# Estimates from a network trained on simulations (not calculations)

When the cubic NaH(100)/hexagonal V₂GaC(0001) interface is calculated with ML-r2SCAN+rVV10 (remark: this method failed a lab check), the work of separation is 1.66 J/m².
When the cubic ZrRu(111)/orthorhombic CaSO₄(001) interface is calculated with ML-r2SCAN+rVV10 (remark: this method failed a lab check), the work of separation is 0.80 J/m².
We ran ML-r2SCAN+rVV10 on the tetragonal Ca₂ZnN₂(001)/cubic TlCl(100) interface, lattice match 2 (remark: this method failed a lab check) and found that its work of separation is 0.45 J/m².
We ran ML-r2SCAN+rVV10 on I4/mcm Ba3SiO5(001) on Pca21 ZrO2(100), fit 2 (remark: this method failed a lab check) and found that its work of separation is 1.54 J/m².
When the monoclinic As₂Te₃(001)/cubic ThO₂(110) interface is calculated with ML-r2SCAN+rVV10 (remark: this method failed a lab check), the work of separation is 0.50 J/m².
We ran ML-r2SCAN+rVV10 on P-3m1 CaCd2As2(10-11) on Pbam PbZrO3(001) (remark: this method failed a lab check) and found that its work of separation is 1.20 J/m².
When the hexagonal Sr(101̄1)/rhombohedral AlF₃(101̄4) interface is calculated with ML-r2SCAN+rVV10 (remark: this method failed a lab check), the work of separation is 1.35 J/m².
We ran ML-r2SCAN+rVV10 on Pnma YF3(101) on Pmmn Cu3Sn(001) (remark: this method failed a lab check) and found that its work of separation is 0.54 J/m².
When the TaN(101̄0) [P6̄2m]/trigonal CaIr₂P₂(101̄0) interface is calculated with ML-r2SCAN+rVV10 (remark: this method failed a lab check), the work of separation is 3.29 J/m².
We ran ML-r2SCAN+rVV10 on the cubic ZrRu(110)/tetragonal MnIr(112) interface (remark: this method failed a lab check) and found that its work of separation is 4.40 J/m².
We ran ML-r2SCAN+rVV10 on the cubic TbHg(110)/orthorhombic SiB₃(110) interface (remark: this method failed a lab check) and found that its work of separation is 2.65 J/m².
We ran ML-r2SCAN+rVV10 on the hexagonal NbSi₂(101̄1)/rhombohedral RbTmS₂(0001) interface, lattice match 2 (remark: this method failed a lab check) and found that its work of separation is 0.33 J/m².
We ran ML-r2SCAN+rVV10 on the orthorhombic Ag₃Sn(001)/monoclinic BiVO₄(111̄) interface (remark: this method failed a lab check) and found that its work of separation is 0.57 J/m².
When the cubic HfO₂(110)/cubic AgSbF₆(100) interface is calculated with ML-r2SCAN+rVV10 (remark: this method failed a lab check), the work of separation is 1.13 J/m².
When the hexagonal BaAgSb(101̄2)/trigonal MgBr₂(0001) interface is calculated with ML-r2SCAN+rVV10 (remark: this method failed a lab check), the work of separation is 0.24 J/m².
When Fm-3m BaO(100) on Cmc21 Sr2Nb2O7(010) is calculated with ML-r2SCAN+rVV10 (remark: this method failed a lab check), the work of separation is 0.71 J/m².
When the tetragonal CuAl₂(211)/cubic NbN(100) interface is calculated with ML-r2SCAN+rVV10 (remark: this method failed a lab check), the work of separation is 1.78 J/m².
We ran ML-r2SCAN+rVV10 on the cubic Ag(111)/tetragonal CuInS₂(101) interface, lattice match 2 (remark: this method failed a lab check) and found that its work of separation is 1.06 J/m².
We ran ML-r2SCAN+rVV10 on Pmmn Ag3Sn(100) on P6/mmm TaB2(0001) (remark: this method failed a lab check) and found that its work of separation is 3.33 J/m².
We ran ML-r2SCAN+rVV10 on Pnma Ca2Si(011) on P3121 BiPO4(10-10) (remark: this method failed a lab check) and found that its work of separation is 2.10 J/m².
We ran ML-r2SCAN+rVV10 on the cubic YPt₃(110)/tetragonal NdOBr(001) interface, lattice match 2 (remark: this method failed a lab check) and found that its work of separation is 0.67 J/m².
We ran ML-r2SCAN+rVV10 on the rhombohedral Bi₃Se₄(0001)/orthorhombic Ag₃Sn(001) interface (remark: this method failed a lab check) and found that its work of separation is 0.67 J/m².
When P6/mmm CoSn(10-10) on P-3m1 SiTe2(10-10) is calculated with ML-r2SCAN+rVV10 (remark: this method failed a lab check), the work of separation is 1.86 J/m².
We ran ML-r2SCAN+rVV10 on the tetragonal Sr₃Ti₂O₇(001)/cubic SiGe(110) interface (remark: this method failed a lab check) and found that its work of separation is 1.08 J/m².